At the ML-DFT (r2SCAN) level, SrPt2In5 [Immm] shows a Debye sound velocity v<sub>D</sub> of 2.08 km/s.

According to ML-DFT (r2SCAN), LaRuGe [C2/m] has a Debye sound velocity v<sub>D</sub> of 2.45 km/s.

At the ML-DFT (r2SCAN) level, CuRh<sub>14</sub>Zn [P4/mmm, #123] shows a Debye sound velocity v<sub>D</sub> of 3.60 km/s.

According to ML-DFT (r2SCAN), SrIn6Sn [P4/mmm] has a Debye sound velocity v<sub>D</sub> of 1.26 km/s.

According to ML-DFT (r2SCAN), Sc7Sn3O2 [I4/mmm] has a Debye sound velocity v<sub>D</sub> of 3.49 km/s.

At the ML-DFT (r2SCAN) level, Al<sub>8</sub>Eu<sub>3</sub>La [R3m, #160] shows a Debye sound velocity v<sub>D</sub> of 3.36 km/s.

At the ML-r2SCAN+rVV10 level, IrP<sub>2</sub>Y<sub>6</sub> [P-62m, #189] shows a Debye sound velocity v<sub>D</sub> of 2.81 km/s.

At the ML-DFT (r2SCAN) level, ErIrSn [P-62m, #189] shows a Debye sound velocity v<sub>D</sub> of 2.16 km/s.